Rough figures, taken from calculations and perturbed at random.

Evaluating the work per unit area to separate the interface without relaxation for LuTa on amorphous Al2O3 (remark: a learned potential made the glass) with approximate r2SCAN gives 3.4 J m⁻².
For the energy per unit area to separate the interface into unrelaxed slabs for a Co(0001) contact to MoTe2 monolayer, the approximate r2SCAN+rVV10 value is 1.4 J m⁻².
Entry for largely disordered Be3Ta on amorphous HfO2 with 2 O/nm² between them (remark: a learned potential made the glass): approximate r2SCAN work per unit area to separate the interface without relaxation = 3.2 J m⁻².
For Pt3Nb/a-SiO2 (remark: a learned potential made the glass), the approximate r2SCAN work per unit area to separate the interface without relaxation is 1.46 J m⁻².
The short answer is that the approximate r2SCAN work per unit area to separate the interface without relaxation for RuSr/a-Al2O3 (remark: a learned potential made the glass) is 2.14 J m⁻².
